These calculated values have been blurred a little, so none is exact

Task: estimate the approximate HSE06 hybrid DFT result for the Al(Hf)–Ca(Hf) pair in baddeleyite-type hafnium dioxide.
Answer: binding energy for Al(Hf)[-] + Ca(Hf)[2-] -> (Al(Hf)–Ca(Hf))[3-] (> 0 is attractive) -0.01 eV